At the ML-r²SCAN level, monoclinic Y2Ir3Zn9 (C2/c) shows a plasma frequency of 3.2 eV.

At the ML-r²SCAN level, rhombohedral Mg2Ir3Si (R-3m) shows a plasma frequency of 3.8 eV.

According to ML-r²SCAN+rVV10, orthorhombic LuCu3PtAu (Cmm2) has a plasma frequency of 4.7 eV.

At the ML-r²SCAN level, tetragonal TaNiIrAl (I-4m2) shows a plasma frequency of 1.6 eV.

At the ML-r²SCAN level, hexagonal BaY4NiAg (P6mm) shows a plasma frequency of 1.8 eV.

At the ML-r²SCAN level, orthorhombic IrZr6Fe (Amm2) shows a plasma frequency of 2.5 eV.

At the ML-r²SCAN level, tetragonal Sc2TiSnN (P4/mmm) shows a plasma frequency of 2.7 eV.

At the ML-r²SCAN level, orthorhombic Sc2Pd3Ga5 (Cmc21) shows a plasma frequency of 3.6 eV.

According to ML-r²SCAN, OLa2Ag2 (P4/mbm) has a plasma frequency of 3.2 eV.

According to ML-r²SCAN, tetragonal V2OsMn (P4/mmm) has a plasma frequency of 4.7 eV.

According to ML-r²SCAN, hexagonal ScZrGa (P63/mmc) has a plasma frequency of 2.7 eV.

According to ML-r²SCAN, LaFe6Sn6 (P6/mmm) has a plasma frequency of 2.2 eV.

At the ML-r²SCAN level, La2Re9Hg4Pt3 (P63/mmc) shows a plasma energy in r2SCAN of 2.7 eV.

At the ML-r²SCAN+rVV10 level, YPd4HgCd (Cmmm) shows a plasma frequency of 4.6 eV.

According to ML-r²SCAN, CuAu4Zn8 (Pmm2) has a plasma frequency of 6.3 eV.

According to ML-r²SCAN, tetragonal Y2AgZn4Al3 (P-4m2) has a plasma frequency of 5.2 eV.

According to ML-r²SCAN, hexagonal MgIrZnSi (P63mc) has a plasma frequency of 5.5 eV.

At the ML-r²SCAN level, rhombohedral Y2Sc4Tl3S3 (R3) shows a plasma frequency of 2.4 eV.

At the ML-r²SCAN level, rhombohedral LaCuAu4In2 (R-3m) shows a plasma frequency of 5.2 eV.

At the ML-r²SCAN level, orthorhombic La2AlGe3 (Imm2) shows a plasma frequency of 3.9 eV.

At the ML-r²SCAN level, monoclinic Y2Sc5Zn2Sn7Pt3 (Pm) shows a plasma frequency of 2.5 eV.

According to ML-r²SCAN, Y5PtS4 (I4/mmm) has a plasma frequency of 3.8 eV.

At the ML-r²SCAN level, GaRhSb (Pmma) shows a plasma frequency of 4.7 eV.

At the ML-r²SCAN level, orthorhombic W2Rh5Ir (Amm2) shows a plasma frequency of 4.3 eV.

According to ML-r²SCAN, monoclinic Y2NiGa3 (Pm) has a plasma frequency of 3.5 eV.

According to ML-r²SCAN, Mo5AlGe2 (P-62m) has a plasma frequency of 3.6 eV.

At the ML-r²SCAN level, tetragonal Y2WRu5Ir2 (P4/mbm) shows a plasma frequency of 3.4 eV.

At the ML-r²SCAN level, SrMg3Ti8Ge4C4 (P-6m2) shows a plasma frequency of 3.2 eV.

According to ML-r²SCAN, from the Fermi surface, trigonal AgS2 (P-3m1) has a mean plasma frequency of 4.9 eV.

At the ML-r²SCAN level, La2Co9Au3 (Cm) shows a plasma frequency of 2.9 eV.

At the ML-r²SCAN level, Pd2PtRh3Se9 (P3m1) shows a plasma frequency of 2.8 eV.

According to ML-r²SCAN, monoclinic Mg2Ru2Si (C2/c) has a plasma frequency of 2.1 eV.